These calculated values have been blurred a little, so none is exact

## m-HfO2, In_Hf-La_Hf pair
approximate HSE06 results
remark: the host may rearrange around In_Hf–La_Hf(+2); the host may rearrange around In_Hf(+1); the host may rearrange around La_Hf(+1)
binding energy of the complex formed via In_Hf(+1) + La_Hf(+1) → In_Hf–La_Hf(+2): 0.81 eV

## bulk 2H-WSe2, vacant W site as a nearest neighbour of the W vacancy
approximate HSE06 results
remark: the host may rearrange around v_W–v_W(-1)
energy lowering upon pairing, v_W(-1) + v_W(0) → v_W–v_W(-1): 2.57 eV

## rhombohedral LaAlO3 (space group R-3c), first-neighbour pair formed by a vacant La site and Mg occupying one Al site
approximate HSE06 results
energy of the -3/-4 transition above the valence band top: 1.09 eV

## β-Ga2O3, Co_i(+1), unpaired electrons: 2
approximate HSE06 results
activation energy for migration (along [0 1 0]): 0.31 eV

## quartz-type GeO2, complex of an Y_Ge substitution and an oxygen vacancy
approximate HSE06 results
remark: Y_Ge can rearrange into a lower defect
binding energy in the neutral charge state: 1.86 eV

## crystalline InGaZnO4, with Ga and Zn ordered in rows, W-on-In substitution as a nearest neighbour of H at an interstitial site
approximate HSE06 results
+3/+2 level, VBM-referenced: 2.66 eV

## 4H-SiC, single B atom replacing Si directly beside substitutional B on the Si site
approximate HSE06 results
binding energy (positive if they attract) (Fermi level at the conduction band's bottom): -0.47 eV

## diamond, Ge atom occupying a C site paired with substitutional N on the C sublattice
approximate HSE06 results
binding energy with the Fermi level at the conduction band's bottom: 0.98 eV

## CuAu-I ordered InGaAs2, missing In atom beside a Si atom occupying a Ga site, an ordered alloy
approximate HSE06 results
remark: Si_Ga–v_In(-1) can rearrange into a lower defect; Si_Ga–v_In can rearrange into a lower defect; v_In can rearrange into a lower defect
energy gain upon Si_Ga(+1) + v_In(-2) → Si_Ga–v_In(-1): 0.64 eV

## Hf0.5Zr0.5O2 in hafnia's polar orthorhombic form, with Hf and Zr in alternate (001) planes, nearest-neighbour configuration of the Sc_Hf substitutional defect and the O monovacancy
approximate HSE06 results
ε(-1/-2) − E_V: 5.25 eV

## hexagonal La2O3 (space group P-3m1), nitrogen atom occupying an oxygen site beside hafnium replacing a lanthanum atom
approximate HSE06 results
ε(+3/0) measured down from the conduction band edge: 3.26 eV

## zircon-type HfSiO4, P on Si's site next to Ti on Hf's site
approximate HSE06 results
remark: P_Si–Ti_Hf(-5) may not be converged; some electrons of P_Si(-3) may be the host's own
pair binding energy at total charge -5: -0.46 eV

## wurtzite GaN, Cd_Ga-Be_i complex
approximate HSE06 results
binding energy (positive if they attract) (between neutral defects): 3.89 eV

## diamond-cubic Ge (space group Fd-3m), nearest-neighbour pair of P occupying one Ge site and the P_Ge substitutional defect
approximate HSE06 results
energy gain upon P_Ge(+1) + P_Ge(+1) + 2 e⁻ → P_Ge–P_Ge(0): 0.25 eV

## baddeleyite (ZrO2), complex of the Ga-on-Zr substitution and the La-on-Zr substitution at nearest-neighbour separation
approximate HSE06 results
binding energy of the complex formed via Ga_Zr(-1) + La_Zr(-1) → Ga_Zr–La_Zr(-2): 0.33 eV

## θ-Al2O3, Ga on the Al site next to Ga at an Al site
approximate HSE06 results
remark: some electrons of Ga_Al–Ga_Al(-2) may be the host's own; the host may rearrange around Ga_Al–Ga_Al(-2)
equilibrium binding energy at the conduction band's bottom: -0.21 eV

## bixbyite In2O3, Hf at a site normally held by In and the O_i defect on neighbouring sites
approximate HSE06 results
depth of the +1/-1 level below the CBM: 0.67 eV

## alpha-quartz SiO2, substitutional Sn on the Si sublattice paired with a Li_i interstitial
approximate HSE06 results
fixed-charge binding energy (q = 0): 1.69 eV

## zircon-type ZrSiO4, La_Zr substitution
approximate HSE06 results
+1/0 level, VBM-referenced: 0.09 eV

## rhombohedral LiTaO3, B on interstitial sites with charge +3
approximate r2SCAN results
hopping barrier for long-range diffusion (along [1 2 -1]): 1.06 eV

## ZnTe (space group F-43m), complex of P at a Te site and a missing Te atom
approximate HSE06 results
remark: P_Te–v_Te can rearrange into a lower defect; v_Te can rearrange into a lower defect
binding energy in the neutral charge state: 1.75 eV

## wurtzite BeO, F substituting for O and a single Be vacancy on neighbouring sites
approximate HSE06 results
transition level below conduction band (+1/0): 8.38 eV

## β-Si3N4, complex of C at a N site and Mg in place of one Si atom
approximate HSE06 results
remark: C_N–Mg_Si(+3) can rearrange into a lower defect; C_N–Mg_Si can rearrange into a lower defect
distance of the +3/+2 level below the conduction band: 5.67 eV

## silicon, Sn_Si-F_i complex
approximate HSE06 results
association energy for Sn_Si(0) + F_i(+1) → Sn_Si–F_i(+1): -0.3 eV